ML estimates for real and hypothetical materials

ML-r²SCAN predicts that Al7S10 (R32) (temperature: 300) has a mean lattice thermal conductivity with one isotope of each element at 300 K by the Boltzmann equation in r2SCAN of 5.4 W/(m K).

ML-r²SCAN predicts that Zn₃Cu₄Si₂S₉ (I4̄2m) (at 300 K) has an isotopically pure lattice thermal conductivity of 6.4 W/(m K).